{"compound": "non-crystalline Ta0.49Mg0.29Al0.13Zn0.09Ox", "method": "ML-r2SCAN with HSE06's shift", "remark": "a learned potential made the glass; this method failed a lab check", "predicted E_Tauc [eV]": 4.91}
{"compound": "film of crystalline NiRh on a-Al2O3, with 4.5 O/nm² at the interface", "method": "ML-r2SCAN", "remark": "a learned potential made the glass", "work of separation with slabs frozen at the interface geometry [J m-2]": 1.63}
{"compound": "GaAsP (P content 56.25%)/Ge interface, coherently strained to (110)-oriented GaAs", "method": "ML-HSE06+SOC", "remark": "this method failed a lab check", "valence band step from Ge to GaAs0.4375P0.5625 [eV]": -0.76}
{"compound": "TiPt8 on AlGaAs2(110)", "method": "ML-r2SCAN with HSE06 band edges", "remark": "this method failed a lab check", "Schottky barrier Φn [eV]": 0.89}
{"compound": "LaInO3/SrZrO3 interface, coherently strained to (001)-oriented KTaO3", "method": "an ML model of a dielectric-dependent hybrid+SOC", "remark": "this method failed a lab check", "conduction band step from LaInO3 to SrZrO3 [eV]": 0.25}
{"compound": "PtZr4P6O24", "space_group": "No. 148", "system": "300 K", "method": "ML-r2SCAN+U", "monoisotopic lattice thermal conductivity [W/mK]": 1.25}
{"compound": "hexagonal WC(10-10)/tetragonal VNi3(101)", "method": "ML-r2SCAN+rVV10", "remark": "this method failed a lab check", "work of separation per unit area [J m-2]": 5.67}
{"compound": "Ia-3 La2O3(110) on P4/nmm NdSF(001)", "method": "ML-r2SCAN+rVV10 with HSE06 band edges", "remark": "4f levels left out", "valence band step from NdSF to La2O3 [eV]": -0.37}